Rough figures, taken from calculations and perturbed at random

monoclinic HZO (HfZrO4) (Pc, monoclinic), defect pair of an O vacancy defect and Hf-site Ta, chemically ordered alloy | approximate HSE | E_bind (isolated defects minus complex) for (Ta_{Hf}-Vac_{O}) (q = 0) from Ta_{Hf} (q = 0) + Vac_{O} (q = 0): 0.03 eV
monoclinic HfO2 (P21/c), Sc on Hf's site next to Sc on Hf's site | approximate HSE | E_bind (isolated defects minus complex) for EF at midgap: -0.43 eV